Properties predicted by machine learning for materials that may not exist:

With ML-r²SCAN, we obtain for orthorhombic NbMgZn₂ (Cmmm) a transverse elastic wave velocity v_t of 2.9 km/s.

Calculations on Co2GaAl (P4/mmm) with ML-r²SCAN yield a transverse elastic wave velocity v_t of 3.8 km/s.